Machine-learning estimates, not calculations

ZnF2(101) [P4_2/mnm] grown on LiI(110) [Fm-3m] by surrogate r2SCAN+rVV10 -> work of separation W_sep 0.67 J/m2
RuP2(101) [Pnnm] grown on SrS(100) [Fm-3m] by surrogate r2SCAN+rVV10 -> work of separation W_sep 0.98 J/m2
Ru7B3(10-10) [P6_3mc] grown on Ga(001) [Cmce] by surrogate r2SCAN+rVV10 -> work of separation W_sep 3.6 J/m2
PtS(101) [P4_2/mmc] grown on MnO(100) [Fm-3m] by surrogate r2SCAN+rVV10 -> work of separation W_sep 0.92 J/m2
NbGa3(001) [I4/mmm] grown on K3AuO(100) [Pm-3m] by surrogate r2SCAN+rVV10 (remark: this method failed a lab check: work of separation) -> work of separation W_sep 0.79 J/m2
R32 Ni3Se2(10-11) on Cmcm Pd3S(111) by surrogate r2SCAN+rVV10 -> work of separation W_sep 1.8 J/m2
CoSi(110) [P2_13] grown on ScPdSb(110) [F-43m] by surrogate r2SCAN+rVV10 (remark: this method failed a lab check: work of separation) -> work of separation W_sep 2.82 J/m2
P-6m2 NbN(10-10) on R-3m PtTe(0001) by surrogate r2SCAN+rVV10 -> work of separation W_sep 0.46 J/m2
Ru(10-10) [P6_3/mmc] grown on NbGa3(101) [I4/mmm] by surrogate r2SCAN+rVV10 -> work of separation W_sep 4.3 J/m2
ZnF2(100) [P4_2/mnm] grown on RbLuSe2(10-14) [R-3m] by surrogate r2SCAN+rVV10 -> work of separation W_sep 0.83 J/m2
CuAu(101)–Sn-terminated Zr2SnC(0001) interface by surrogate r2SCAN+rVV10 (remark: this method has passed no lab check, and failed one on pairs that react) -> work of separation W_sep 2.25 J/m2
P4/mmm BaNb4O6(100) on Pm-3m FeNi3(110) by surrogate r2SCAN+rVV10 -> work of separation W_sep 3.52 J/m2